ML-r²SCAN+U predicts that Ni3CrV2PrO12 (Pm, monoclinic) has an effective mass (holes) of 7.5 m₀. ML-r²SCAN+rVV10 gives PbGe2I6 (R-3m, rhombohedral) an effective mass (holes) of 1.35 m₀. ML-r²SCAN+rVV10 gives Rh2Ir3In5Br12Cl18 (Cc, monoclinic) an effective mass (holes) of 7.7 m₀. ML-HSE06 with spin-orbit coupling where it matters, averaged at 300 K, over all directions gives Tm2RaSe4 (Pnma, orthorhombic) a direction-averaged hole mass from HSE06 of 0.67 m₀.